Properties predicted by machine learning for possibly hypothetical materials (not calculations):

melt-quenched amorphous SnGaInOx (Sn:Ga:In = 61:29:10) was studied in ML-r²SCAN+rVV10 (remark: a learned potential made the glass), where its formation energy per atom equals -1.81 eV/atom.
Within ML-r²SCAN, a-Ta0.59Co0.34Hf0.07 (remark: a learned potential made the glass) is found to have a formation energy per atom of 0.04 eV/atom.
Within ML-r²SCAN, a-Fe0.62B0.29Hf0.09 (remark: a learned potential made the glass) is found to have a formation energy per atom of -0.07 eV/atom.
Within ML-r²SCAN+rVV10, melt-quenched amorphous Te0.8Hf0.2Ox (remark: a learned potential made the glass) is found to have a formation energy per atom of -1.60 eV/atom.
Within ML-r²SCAN+rVV10, amorphous As38Ge18Te30Se14 (remark: a learned potential made the glass) is found to have a formation energy per atom of 0.04 eV/atom.
amorphous Zn53Sn28Al19 oxide was studied in ML-r²SCAN+rVV10 (remark: a learned potential made the glass), where its formation energy per atom equals -1.96 eV/atom.
Within ML-r²SCAN+rVV10, a-Mo-Ni (25 at.% Ni, balance Mo, 2.321 g/cm3) (remark: a learned potential made the glass) is found to have a formation energy per atom of 0.37 eV/atom.
Within ML-r²SCAN+rVV10, melt-quenched amorphous Ti0.89Te0.11Ox (remark: a learned potential made the glass) is found to have a formation energy per atom of -3.04 eV/atom.
Within ML-r²SCAN, a-B0.37W0.34Hf0.29 (remark: a learned potential made the glass) is found to have a formation energy per atom of -0.17 eV/atom.
Within ML-r²SCAN+rVV10, amorphous Ge55P20Se25 (remark: a learned potential made the glass) is found to have a formation energy per atom of 0.04 eV/atom.
melt-quenched amorphous Si0.52Zr0.3Li0.18O1.73 was studied in ML-r²SCAN+rVV10 (remark: a learned potential made the glass), where its formation energy per atom equals -3.11 eV/atom.
amorphous Si70Li19Sr11 oxide was studied in ML-r²SCAN+rVV10 (remark: a learned potential made the glass), where its formation energy per atom equals -2.97 eV/atom.
melt-quenched amorphous Si0.77H0.13Y0.1 (1.357 g/cm3) was studied in ML-r²SCAN+rVV10 (remark: a learned potential made the glass), where its formation energy per atom equals 0.13 eV/atom.
melt-quenched amorphous Ta0.54Bi0.24Nb0.22O2.26 was studied in ML-r²SCAN+rVV10 (remark: a learned potential made the glass), where its formation energy per atom equals -2.70 eV/atom.
Within ML-r²SCAN+rVV10, melt-quenched amorphous yttrium germanium oxynitride (Ge/(Y+Ge) = 0.47, N/(N+O) = 0.13) (remark: a learned potential made the glass) is found to have a formation energy per atom of -2.66 eV/atom.
Within ML-r²SCAN+rVV10, melt-quenched amorphous aluminum lanthanum silicon oxynitride (La/(Al+La+Si) = 0.21, Si/(Al+La+Si) = 0.16, N/(N+O) = 0.5) (remark: a learned potential made the glass) is found to have a formation energy per atom of -2.31 eV/atom.
melt-quenched amorphous S0.87Ge0.07Sb0.06 was studied in ML-r²SCAN+rVV10 (remark: a learned potential made the glass), where its formation energy per atom equals -0.01 eV/atom.
Within ML-r²SCAN, a-Co0.84Mn0.09B0.07 (remark: a learned potential made the glass) is found to have a formation energy per atom of 0.08 eV/atom.
amorphous Al55Fe36B9 oxynitride with 29% N was studied in ML-r²SCAN+rVV10 (remark: a learned potential made the glass), where its formation energy per atom equals -2.21 eV/atom.
Within ML-r²SCAN+rVV10, melt-quenched amorphous Ge0.61Te0.25Se0.14 (remark: a learned potential made the glass) is found to have a formation energy per atom of 0.06 eV/atom.
melt-quenched amorphous silicon aluminum oxynitride (Al/(Si+Al) = 0.31, N/(N+O) = 0.49) was studied in ML-r²SCAN+rVV10 (remark: a learned potential made the glass), where its formation energy per atom equals -2.02 eV/atom.
Within ML-r²SCAN+rVV10, melt-quenched amorphous silicon magnesium oxynitride (Mg/(Si+Mg) = 0.07, N/(N+O) = 0.17) (remark: a learned potential made the glass) is found to have a formation energy per atom of -2.57 eV/atom.
Within ML-r²SCAN+rVV10, melt-quenched amorphous indium yttrium oxynitride (Y/(In+Y) = 0.3, N/(N+O) = 0.5) (remark: a learned potential made the glass) is found to have a formation energy per atom of -1.50 eV/atom.
Within ML-r²SCAN+rVV10, melt-quenched amorphous Al0.46Si0.28B0.26O1.64 (remark: a learned potential made the glass) is found to have a formation energy per atom of -2.93 eV/atom.
amorphous Ga18Nb82 was studied in ML-r²SCAN+rVV10 (remark: a learned potential made the glass), where its formation energy per atom equals -0.01 eV/atom.
melt-quenched amorphous Zr0.84La0.12Hf0.04O1.94 was studied in ML-r²SCAN+rVV10 (remark: a learned potential made the glass), where its formation energy per atom equals -3.70 eV/atom.
Within ML-r²SCAN+rVV10, melt-quenched amorphous Al0.43Sc0.33Nb0.24O1.74 (remark: a learned potential made the glass) is found to have a formation energy per atom of -3.31 eV/atom.
amorphous Ba40Ta35Al25 oxide was studied in ML-r²SCAN+rVV10 (remark: a learned potential made the glass), where its formation energy per atom equals -3.23 eV/atom.
Within ML-r²SCAN+rVV10, melt-quenched amorphous Sb0.5Te0.38S0.12 (remark: a learned potential made the glass) is found to have a formation energy per atom of 0.00 eV/atom.
amorphous Si77Ba13Ca10 oxynitride with 53% N was studied in ML-r²SCAN+rVV10 (remark: a learned potential made the glass), where its formation energy per atom equals -2.03 eV/atom.
Within ML-r²SCAN+rVV10, melt-quenched amorphous hafnium aluminum oxynitride (Al/(Hf+Al) = 0.47, N/(N+O) = 0.44) (remark: a learned potential made the glass) is found to have a formation energy per atom of -2.59 eV/atom.
melt-quenched amorphous Se0.62Sb0.22Ge0.16 was studied in ML-r²SCAN+rVV10 (remark: a learned potential made the glass), where its formation energy per atom equals -0.19 eV/atom.